# Machine-learning estimates for real and hypothetical materials

Calculations on the fcc gold (100)/tetragonal CdZnTe<sub>2</sub> (001) [zincblende (100)] interface with ML-r²SCAN+rVV10 with HSE06 band edges (remark: this method failed a lab check) yield an n-type SBH of 0.9 eV.
Calculations on the cubic hafnium dodecaboride (110)/bismuth niobate (010) (Pbcn) interface with ML-r²SCAN+rVV10 with HSE06 band edges (remark: this method failed a lab check) yield an n-type SBH of 0.7 eV.
With ML-r²SCAN+rVV10 with HSE06 band edges, we obtain for the cubic PtAl (111)/cubic barium stannate (100) interface, lattice match 3 (remark: this method failed a lab check) an n-type SBH of -0.4 eV.
With ML-r²SCAN+rVV10 with HSE06 band edges, we obtain for the tetragonal Ti<sub>5</sub>Se<sub>4</sub> (110)/tetragonal AgYTe<sub>2</sub> (001) interface (remark: this method failed a lab check) an n-type SBH of 0.5 eV.
With ML-r²SCAN+rVV10 with HSE06 band edges, we obtain for the cubic iridium (111)/rhodium diarsenide (010) (Pnnm) interface (remark: this method failed a lab check) an n-type SBH of 0.1 eV.
With ML-r²SCAN+rVV10 with HSE06 band edges, we obtain for the tantalum nitride (11-20) (P-62m)/cubic indium antimonide (100) interface (remark: this method failed a lab check) an n-type SBH of 0.2 eV.
With ML-r²SCAN+rVV10 with HSE06 band edges, we obtain for the orthorhombic Ru<sub>2</sub>Si (010)/half-Heusler niobium iron antimonide (110) interface (remark: this method failed a lab check) an n-type SBH of 0.4 eV.
With ML-r²SCAN+rVV10 with HSE06 band edges, we obtain for the CrB-type nickel monoboride (010)/rhombohedral copper gallium oxide (01-12) interface (remark: this method failed a lab check) an n-type SBH of 1.2 eV.
Calculations on the orthorhombic Nb<sub>2</sub>B<sub>3</sub> (010)/cubic rubidium selenide (111) interface, lattice match 2 with ML-r²SCAN+rVV10 with HSE06 band edges (remark: this method failed a lab check) yield an n-type SBH of -0.2 eV.
With ML-r²SCAN+rVV10 with HSE06 band edges, we obtain for the fluorite-type nickel disilicide (111)/cubic titanium cobalt antimonide (110) interface (remark: this method failed a lab check) an n-type SBH of 0.5 eV.
With ML-r²SCAN+rVV10 with HSE06 band edges, we obtain for the cubic iron (100)/monoclinic Gd<sub>3</sub>BiO<sub>3</sub> (20-1) interface (remark: this method failed a lab check; 4f levels left out) an n-type SBH of 0.9 eV.
With ML-r²SCAN+rVV10 with HSE06 band edges, we obtain for the tetragonal Zr<sub>5</sub>Te<sub>4</sub> (100)/orthorhombic sodium tetrafluoroaluminate (010) interface (remark: this method failed a lab check) an n-type SBH of 2.5 eV.
Calculations on P63/mmc CrSb(0001) on Pmc21 AlGaN2(010) [wurtzite (10-10)] with ML-r²SCAN+rVV10 with HSE06 band edges (remark: this method failed a lab check) yield an n-type SBH of 1.9 eV.
With ML-r²SCAN+rVV10 with HSE06 band edges, we obtain for Fm-3m TiN(100) on P-4m2 InGaSb2(100) [zincblende (110)] (remark: this method failed a lab check) an n-type SBH of 0.1 eV.
Calculations on the tetragonal titanium trialuminide (112)/tetragonal tin dioxide (101) interface with ML-r²SCAN+rVV10 with HSE06 band edges (remark: this method failed a lab check) yield an n-type SBH of -0.2 eV.
Calculations on the orthorhombic Ag<sub>3</sub>Sn (100)/h-YInO<sub>3</sub> (11-20) interface with ML-r²SCAN+rVV10 with HSE06 band edges (remark: this method failed a lab check) yield an n-type SBH of 0.5 eV.
Calculations on Im-3m Li(100) on Pmc21 AlGaN2(100) [wurtzite (11-20)] with ML-r²SCAN+rVV10 with HSE06 band edges (remark: this method failed a lab check) yield an n-type SBH of 1.9 eV.
Calculations on the anti-ThCr2Si2-type Gd<sub>2</sub>BiO<sub>2</sub> (101)/tetragonal digallium pentatelluride (101) interface with ML-r²SCAN+rVV10 with HSE06 band edges (remark: this method failed a lab check; 4f levels left out) yield an n-type SBH of 0.5 eV.
With ML-r²SCAN+rVV10 with HSE06 band edges, we obtain for the orthorhombic Cu<sub>2</sub>SnTe<sub>3</sub> (010)/cubic barium telluride (100) interface (remark: this method failed a lab check) an n-type SBH of 1.2 eV.
Calculations on the tetragonal yttrium disilicide (001)/cubic ruthenium disulfide (100) interface with ML-r²SCAN+rVV10 with HSE06 band edges (remark: this method failed a lab check) yield an n-type SBH of 0.2 eV.
With ML-r²SCAN+rVV10 with HSE06 band edges, we obtain for the tetragonal tin (101)/tetragonal lanthanum oxytelluride (102) interface (remark: this method failed a lab check) an n-type SBH of 1.8 eV.
Calculations on P63/mmc Sm(0001) on P-62m NaO(10-10), fit 2 with ML-r²SCAN+rVV10 with HSE06 band edges (remark: this method failed a lab check; 4f levels left out) yield an n-type SBH of 0.8 eV.
With ML-r²SCAN+rVV10 with HSE06 band edges, we obtain for Im-3m Ta(110) on P-4m2 InGaP2(100) [zincblende (110)] (remark: this method failed a lab check) an n-type SBH of 0.6 eV.
With ML-r²SCAN+rVV10 with HSE06 band edges, we obtain for Pm-3m HoHg(110) on Pnnm CaBr2(100) (remark: this method failed a lab check; 4f levels left out) an n-type SBH of 1.9 eV.